Estimates for ideal, clean interfaces

Within ML-estimated r2SCAN+rVV10, a CuBS₂(101)/ScAl₃C₃(0001) junction is found to have a work of separation of 2.5 J/m².

an YbPd(110)/NdPt₂(111) junction was studied in ML-estimated r2SCAN+rVV10, where its work of separation equals 2.7 J/m².